Approximate values from a learned model for real and hypothetical materials (not calculations).

Calculations on a film of a-Zr0.6La0.4O1.8 on InAs with ML-r2SCAN with hybrid band edges (remark: a learned potential made the glass; this method failed a lab check) yield a CBO (Zr0.6La0.4O1.8 relative to InAs) of 3.19 eV.

With ML-DFT-r2SCAN, we obtain for intermetallic Mg3NbPt4(110) surface [No. 123] a workfunction of 4.29 eV.

With ML-DFT-HSE06, we obtain for Ga2GeAs3 [No. 58] an optical dielectric constant of 11.5.

With ML-r2SCAN+rVV10, we obtain for the BiLuTe3 bilayer (remark: this method failed a lab check) an interfacial work of separation of 0.285 J/m².

Calculations on a (100) slab of calcium gold nickel germanide (CaAuNiGe2) [No. 129] with ML-DFT-r2SCAN yield a surface energy γ of 0.98 J/m².

With ML-r2SCAN+rVV10, we obtain for C13H14N2O2 [No. 2] (at a temperature of 300 K) a lattice thermal conductivity κl in the absence of isotopic disorder of 1.76 W m⁻¹ K⁻¹.

With an ML model of a learned potential, we obtain for amorphous Si88Y12 oxide a mass per unit volume of 2.49 g/cc.

Calculations on H18C12NClO2(011) surface [No. 2] (from the bulk band edges) with ML-r2SCAN+rVV10 yield an IP of 5.64 eV.

Calculations on vanadium manganese oxide (V4Mn5O) [No. 123] with ML-DFT-r2SCAN yield a modulus of rigidity of 80 GPa.

Calculations on a (20-21) slab of calcium lanthanum nickel germanide (CaLaNi4Ge2) [No. 187] with ML-DFT-r2SCAN yield a workfunction of 3.52 eV.

Calculations on CuLa5S8 [C2/c] with ML-DFT-r2SCAN yield an optical dielectric constant calculated with r2SCAN of 7.03.

With ML-r2SCAN+rVV10, we obtain for W2SeS3(10-13) surface [No. 187] an IP of 5.19 eV.